# Estimates from a network trained on simulations (not first-principles results)

ML-r2SCAN run on monoclinic Bi₂O₈TeU (P2₁/c), evaluated at temperature T = 300 K finished: median free path of the heat carriers = 14.0 nm